Calculated results with some random noise added

The Ba_Hf-F_O pair in monoclinic HfO2 in P21/c was studied in approximate HSE06, where its binding energy (positive if they attract) (Ba_Hf(-2) + F_O(+1) → Ba_Hf–F_O(-1)) equals 1.05 eV. Within approximate HSE06, the nearest-neighbour pair of one N atom in place of a host O atom and F on the O sublattice in bixbyite Y2O3 is found to have an equilibrium binding energy at the conduction band's bottom of -0.59 eV. Sn at a site normally held by Si with Zr substituting for Si as its nearest neighbour in low quartz (SiO2) was studied in approximate HSE06, where its binding energy (positive if they attract) (Sn_Si(0) + Zr_Si(0) → Sn_Si–Zr_Si(0)) equals -0.42 eV. Within approximate HSE06, the In_Ge-P_Ge complex in diamond-cubic Ge in Fd-3m is found to have a neutral binding energy of 1.61 eV. Within approximate HSE06, a vacancy of Si next to interstitial F in zinc-blende SiGe (an ordered alloy) (remark: v_Si–F_i(-2) can rearrange into a lower defect; F_i can rearrange into a lower defect) is found to have a binding energy (positive if they attract) (v_Si(-1) + F_i(-1) → v_Si–F_i(-2)) of 1.7 eV. Within approximate HSE06, Ga at a Si site next to In at a Si site in silicon is found to have a complex binding energy, Ga_Si(-1) + In_Si(-1) → Ga_Si–In_Si(-2) of -0.81 eV. Within approximate HSE06, a complex of Ge replacing an In atom and a Ge_In substitution in bixbyite In2O3 is found to have a Fermi-level-dependent binding energy at the host's own trapped hole's level of -0.58 eV. A single B atom replacing Si and O occupying one C site side by side in 4H-SiC was studied in approximate HSE06, where its reaction energy gain for B_Si(-1) + O_C(+1) → B_Si–O_C(0) equals 1.64 eV. The 1NN complex of the Zn-on-Ga substitution with the N_O substitutional defect in crystalline InGaZnO4, with Ga and Zn ordered in rows was studied in approximate HSE06 (remark: the host may rearrange around N_O–Zn_Ga(+2)), where its binding energy (positive if they attract) (Fermi level at mid-gap) equals -0.03 eV. The N-on-O substitution immediately neighbouring the Zr_Ga substitutional defect in beta-Ga2O3 in C2/m was studied in approximate HSE06, where its neutral binding energy equals 2.28 eV. Within approximate HSE06, F on O's site next to interstitial H in quartz-type GeO2 is found to have a binding energy associated with F_O(-1) + H_i(+1) → F_O–H_i(0) of 0.97 eV. Cu on Ga's site next to O on As's site in zinc-blende GaAs was studied in approximate HSE06 (remark: the host may rearrange around O_As(-1)), where its binding energy at E_F = the conduction band's bottom equals 0.39 eV.